Estimates for ideal, clean interfaces

Task: estimate the ML-estimated r2SCAN+rVV10 result for Ca(111) on ThO2(111) (fluorite structure) (remark: this method failed a lab check: a work of adhesion's change between two substrates).
Answer: separation work 0.98 J m⁻²

Q: What does ML-estimated r2SCAN+rVV10 give for a PtIn$_2$(111)/barium tritelluride (101) junction (remark: this method failed a lab check: work of separation)?
A: The ideal work of separation (W$_{sep}$) is 0.96 J m⁻².

Q: What does ML-estimated r2SCAN+rVV10 give for a film of CuZn(110) on tantalum carbide (001) (remark: this method has passed no lab check, and failed one on pairs that react)?
A: The separation work is 2.03 J m⁻².

Task: estimate the ML-estimated r2SCAN+rVV10 result for a LaRu$_2$(110)/molybdenum disilicide (101) junction.
Answer: ideal work of separation (W$_{sep}$) 3.83 J m⁻²